# Estimates from a network trained on simulations for real and hypothetical materials

## As2TeS2 (Pba2)
ML-DFT-r2SCAN results
hole mass: 0.9 m_e

## ZnMgGeO4 (P4122)
ML-r2SCAN+U results
hole mass: 3.0 m_e